Within ML-r²SCAN, Mg10AlPd (P3m1, trigonal) is found to have a lowest plasmon frequency of 11 eV. TiZn4Ag2Au4 (R3) was studied in ML-r²SCAN, where its lowest plasmon frequency equals 11 eV. YRuSi (P4/nmm, tetragonal) was studied in ML-r²SCAN, where its lowest plasmon frequency equals 17 eV. Within ML-r²SCAN, BaAgAlSn2 (I-4m2, tetragonal) is found to have a lowest plasmon frequency of 12 eV.